Machine-learning estimates (not first-principles results).

Q: What does ML-DFT (r2SCAN) give for the (110) facet of Na₄TlCr₉Se₃S₁₅ [Cmc2₁, orthorhombic]?
A: The specific surface energy is 0.5 J/m^2.

Q: What does ML-hybrid DFT (HSE06) give for AlH₂₄C₂₄SeBr₉N₇ [C2/c, monoclinic]?
A: The estimated Eg is 1.3 eV.

Q: What does ML-HSEsol give for Mg₁₅SnSe₈S₈ [C2, monoclinic]?
A: The formation energy is -1.4 eV/atom.

Task: estimate the ML-hybrid DFT (HSE06) result for Mg₄YO(BO₃)₃ [Cm, monoclinic].
Answer: estimated Eg 6.3 eV